Surrogate-model predictions

ML-estimated r2SCAN+rVV10 gives fcc Ag(111) on top of rhombohedral BiFeO<sub>3</sub>(11-20) (remark: this method failed a lab check: work of separation) a work of separation of 0.91 J/m2. ML-estimated r2SCAN+rVV10 predicts that Fm-3m Pt(110) on Pnma LaAsTe(001) (remark: this method failed a lab check: work of separation) has a work of separation of 2.69 J/m2. ML-estimated r2SCAN+rVV10 predicts that hexagonal TiSe(10-10) on top of wurtzite CuI(10-10) (remark: this method failed a lab check: work of separation) has a work of separation of 0.51 J/m2. ML-estimated r2SCAN+rVV10 gives cubic ScS(100) on top of 4H SiC(11-20) (remark: this method failed a lab check: work of separation) a work of separation of 2.03 J/m2. ML-estimated r2SCAN+rVV10 predicts that Pm-3m PrMg(100) on F-43m GaP(110) (remark: this method failed a lab check: work of separation) has a work of separation of 2.18 J/m2. ML-estimated r2SCAN+rVV10 gives cubic CoSi<sub>2</sub>(111) on top of hexagonal SrAgP(10-12) (remark: this method failed a lab check: work of separation) a work of separation of 1.61 J/m2. ML-estimated r2SCAN+rVV10 gives orthorhombic ScGe(010) on top of hexagonal AuSn(10-10) a work of separation of 1.49 J/m2. ML-estimated r2SCAN+rVV10 gives cubic Ti<sub>2</sub>C(111) on top of orthorhombic InS(101) (remark: this method failed a lab check: work of separation) a work of separation of 3.67 J/m2. ML-estimated r2SCAN+rVV10 predicts that cubic TiC(100) on top of cubic GaN(110) (remark: this method failed a lab check: work of separation) has a work of separation of 2.34 J/m2. ML-estimated r2SCAN+rVV10 predicts that orthorhombic BaZnOS(110) on top of tetragonal BaTe<sub>2</sub>(101) has a work of separation of 1 J/m2. ML-estimated r2SCAN+rVV10 predicts that P21/m NbSe3(10-1) on Fm-3m CaF2(111) (remark: this method failed a lab check: work of separation) has a work of separation of 0.24 J/m2. ML-estimated r2SCAN+rVV10 predicts that Fm-3m TiN(100) on I41md TaP(001) has a work of separation of 2.89 J/m2. ML-estimated r2SCAN+rVV10 predicts that tetragonal Nb<sub>5</sub>Se<sub>4</sub>(100) on top of cubic FeCo(110) has a work of separation of 1.83 J/m2. ML-estimated r2SCAN+rVV10 predicts that hexagonal Be(10-10) on top of orthorhombic Hf<sub>3</sub>AlN(010) has a work of separation of 3.86 J/m2. ML-estimated r2SCAN+rVV10 predicts that Pnnm InS(101) on Fd-3m ZnGa2O4(111) has a work of separation of 2.11 J/m2. ML-estimated r2SCAN+rVV10 predicts that cubic TmAu(100) on top of orthorhombic SrRuO<sub>3</sub>(010) has a work of separation of 4.88 J/m2. ML-estimated r2SCAN+rVV10 predicts that α-Pa(110) on top of monoclinic CuAl(11-2) has a work of separation of 3.2 J/m2. ML-estimated r2SCAN+rVV10 gives AlB2-type YbSi<sub>2</sub>(10-11) on top of tetragonal Ba<sub>2</sub>Nb<sub>5</sub>O<sub>9</sub>(001) a work of separation of 1.08 J/m2. ML-estimated r2SCAN+rVV10 predicts that L12 ThRh<sub>3</sub>(100) on top of cubic TlBr(110) (remark: this method failed a lab check: work of separation) has a work of separation of 1.67 J/m2. ML-estimated r2SCAN+rVV10 predicts that β-Mo<sub>2</sub>N(101) on top of monoclinic Sc<sub>2</sub>Si<sub>2</sub>O<sub>7</sub>(010) (remark: this method failed a lab check: work of separation) has a work of separation of 1.85 J/m2. ML-estimated r2SCAN+rVV10 gives cubic LaCd(100) on top of cubic CaS(100) (remark: this method failed a lab check: work of separation) a work of separation of 1.23 J/m2. ML-estimated r2SCAN+rVV10 gives P63/m Nb3S4(11-20) on P4/nmm TaMoN(001) a work of separation of 1 J/m2. ML-estimated r2SCAN+rVV10 predicts that perovskite GdScO<sub>3</sub>(100) on top of cubic PbTiO<sub>3</sub>(100) has a work of separation of 2.17 J/m2. ML-estimated r2SCAN+rVV10 gives cubic MgAu(110) on top of cubic TlBr(110) (remark: this method failed a lab check: work of separation) a work of separation of 0.66 J/m2.